ML-DFT (r2SCAN) gives orthorhombic Al1 Mg1 Ti3 (Cmcm) a daylight transmittance of a 10 nm film of 20 %.
ML-DFT (r2SCAN) predicts that hexagonal Ba2 Sr1 W6 (P6/mmm) has a daylight transmittance of a 10 nm film of 28 %.
ML-DFT (r2SCAN) predicts that rhombohedral Cu1 Mn1 Mo12 Se16 (R-3) has a daylight transmittance of a 10 nm film of 33 %.
ML-DFT (r2SCAN) gives rhombohedral Hf2 La3 Mg2 (R-3m) a daylight transmittance of a 10 nm film of 20 %.
ML-DFT (r2SCAN) predicts that orthorhombic Ir2 W1 (Cmmm) has a daylight transmittance of a 10 nm film of 11 %.
ML-DFT (r2SCAN) gives orthorhombic Ag1 Pd5 Sc6 (Immm) a daylight transmittance of a 10 nm film of 61 %.
ML-DFT (r2SCAN) predicts that ScMg4Ni (Pmma) has a daylight transmittance of a 10 nm film of 24 %.
ML-DFT (r2SCAN) predicts that hexagonal Ru2 Sc3 Si3 (P-62m) has a daylight transmittance of a 10 nm film of 25 %.
ML-DFT (r2SCAN) predicts that Sr3Ni2Si4 (C2/m) has a daylight transmittance of a 10 nm film of 43 %.
ML-DFT (r2SCAN) predicts that La3Au2Zn (P4/mmm) has a daylight transmittance of a 10 nm film of 28 %.
ML-DFT (r2SCAN) predicts that monoclinic Pt1 Tl1 Y1 (Pm) has a daylight transmittance of a 10 nm film of 25 %.
ML-DFT (r2SCAN) gives Mg6VGaGe3Rh9 (P4mm) a daylight transmittance of a 10 nm film of 24 %.
ML-DFT (r2SCAN) gives Ir2Rh5 (C2/c) a daylight transmittance of a 10 nm film of 9 %.
ML-DFT (r2SCAN) predicts that rhombohedral Ga1 In2 Ir4 Sr1 (R-3m) has a daylight transmittance of a 10 nm film of 27 %.
ML-DFT (r2SCAN) predicts that hexagonal B2 Pd3 Tm1 (P6/mmm) has a daylight transmittance of a 10 nm film of 36 %.
ML-DFT (r2SCAN) gives BaCa3Si5Pd3 (Pmm2) a daylight transmittance of a 10 nm film of 37 %.